# Output of a DFT surrogate for known or invented materials (not simulated directly)

formula	space group	system	theory	result
FeGa2Br2F6	P2/m	-	ML-r²SCAN+U+rVV10	energy of the next same-spin conduction band above the lowest conduction band 0.5 eV
TaMo2Pt6	I422	-	ML-r²SCAN	single-crystal elastic constant C12 230 GPa
MnZrO4	Pnn2	calculated at 300 K	ML-r²SCAN+U	ρc_v 2.9 MJ/(m³ K)
CsNp2Se6	Immm	-	ML-r²SCAN+rVV10	volume-specific absorption cross-section σ_abs/V of a small sphere in H₂O (400–700 nm) 11 μm²/μm³